ML estimates for known or invented materials (not simulated directly)

At the ML-DFT (r2SCAN) level, the orthorhombic BiAsS3 (001) surface (Pna21) (from the bulk band edges) shows an ionisation energy of 5.7 eV. At the ML-r²SCAN+rVV10 level, amorphous Te26.5Ta5.8O67.6 (remark: a learned potential made the glass) shows a formation energy of -1.5 eV per atom. At the ML-DD-RSH-CAM level, a Mg_Ga center in orthorhombic GaAlO3 (Pna21) (remark: further charges may be stable) shows a (+1/0) charge transition level above the VBM of 1.2 eV. At the ML-hybrid DFT (HSE06) level, the rhombohedral Sc2O3 (10-11) surface (R-3c) (from the bulk band edges) shows an ionisation energy of 7.5 eV.